# Neural-network predictions for materials that may not exist (not calculations)

Mo9H19LaO7 (space group P1) was studied in ML-r²SCAN+rVV10, where its formation energy equals -0.73 eV per atom.
Zr3B2N2 (space group R3m) was studied in ML-r2SCAN meta-GGA, where its formation energy equals -1.52 eV per atom.